A fitted model's guesses for materials that may not exist (not simulated directly).

When a-Si₃₃.₈Sr₄.₂O₄₂.₁N₁₉.₈ is calculated with ML-r2SCAN (remark: a learned potential made the glass), the predicted band gap including tail states is 3.5 eV.

When Rb2BeSnO4 (I-4) is calculated with ML-r2SCAN, the static εr is 9.

We ran ML-HSE06 on Ce3ThMo8O32 (P63mc) and found that its electronic dielectric constant is 3.5.

When the MgLiH₃(101) surface (C2/m, No. 12) is calculated with ML-r2SCAN, the E_surf is 0.4 J/m^2.

We ran ML-HSE06 on P_Se in AgTeCdNbSe₄ (I-4, No. 82) (remark: further charges may be stable) and found that its E(+/0) - E_VBM is 0.1 eV.

We ran ML-r2SCAN on a-Si₂₅.₉Y₁₂.₂O₄₅.₁N₁₆.₇ (remark: a learned potential made the glass) and found that its energy of formation (E_form) is -2.6 eV per atom.

When a-Al₂₁.₂Si₁₇.₁Sc₂.₄O₃₈.₅N₂₀.₇ is calculated with ML-r2SCAN (remark: a learned potential made the glass), the energy of formation (E_form) is -2.3 eV per atom.

When CdSbS₂Cl (C2/m, No. 12) (at 300 K) is calculated with ML-r2SCAN+rVV10, the isotopically pure lattice thermal conductivity is 1.1 W/(m·K).

We ran ML-r2SCAN on the (11-1) surface of ZrNCl (P21/c) (from the bulk band edges) and found that its valence band maximum below the vacuum level is 6.5 eV.

We ran ML-HSE06 on Mg8In3Sn2 (Cmmm) and found that its predicted Eg is 0.0 eV.

When a-Sn₃₁.₆W₁.₃O₆₇.₁ is calculated with ML-r2SCAN (remark: a learned potential made the glass), the ε(0) is 15.

We ran ML-r2SCAN on Hg-1223 (Hg1223) (remark: without LO-TO splitting) and found that its highest Γ-point phonon frequency is 639 cm-1.

We ran ML-r2SCAN+rVV10 on a-Si₁₆.₁P₁₀.₄Zr₅.₁O₆₈.₄ (remark: a learned potential made the glass) and found that its mass per unit volume is 2.7 g/cm3.

We ran ML-HSE06 on C4H16B5NO11 (P1) and found that its predicted Eg is 7.4 eV.

We ran ML-r2SCAN on VAl₂KS₄ (P1, No. 1) and found that its static εr is 11.

We ran ML-r2SCAN on the Ir–Mg antisite pair in Y₄Ir₆Mg (P-6m2, No. 187) (charge: 0) and found that its formation energy of a close antisite pair is 1.6 eV.

We ran ML-HSE06 + spin-orbit coupling on In0.125Al0.875P/Al0.3125Ga0.6875P on GaP(001) (remark: this method failed a lab check) and found that its valence band offset (In₀.₁₂₅Al₀.₈₇₅P relative to Al₀.₃₁₂₅Ga₀.₆₈₇₅P) is -0.2 eV.

When V_Pd⁰ in PdAg₂O₂ (Immm, No. 71) (Pd-rich) is calculated with ML-r2SCAN, the formation enthalpy is 1.7 eV.

We ran ML-r2SCAN on YSb₄Pd₄Pt₁₄Au (Pm-3m, No. 221) and found that its plasma frequency is 3.0 eV.

When Sb5Zn (C2/m) is calculated with ML-r2SCAN, the bulk modulus B is 42 GPa.

We ran ML-r2SCAN on ScBaNaTeO₆ (F-43m, No. 216) and found that its bulk modulus B is 147 GPa.

When amorphous gallium-silicon-selenium (20 at.% Ga, 9 at.% Si and 71 at.% Se) is calculated with an ML model of a learned potential, the density (d) is 4.1 g/cm3.

We ran ML-r2SCAN on a-HfSiO₄ covered by Re₃Ru (remark: a learned potential made the glass; this method failed a lab check) and found that its effective metal work function is 4.5 eV.

When Asᵢ in ZnSiAs₂ (zinc silicon diarsenide) (Pna2₁, No. 33) is calculated with ML-HSE06 (remark: further charges may be stable), the acceptor ionization energy (0/−) is 1.0 eV.